Machine-learning estimates, not calculations

α-Al2O3 (R-3c), Y on Al's site next to interstitial Mn
functional: surrogate HSE06
remark: shallow levels aren't counted
transition level for +3/+2 relative to the VBM: 1.74 eV

α-quartz SiO2, Be_Si-V_Si complex
functional: ML-predicted HSE06
remark: shallow levels aren't counted
-4/-6 level relative to the VBM: 6.27 eV

wurtzite AlN (P63mc), complex of As on the N site and a missing Al atom
functional: ML-estimated HSE06
remark: shallow levels aren't counted
+1/0 thermodynamic level (from VBM): 2.29 eV

4H-SiC, complex of interstitial iron and an extra, interstitial hydrogen atom
functional: ML-estimated HSE06
remark: shallow levels aren't counted
transition level above valence band (+2/+1): 0.84 eV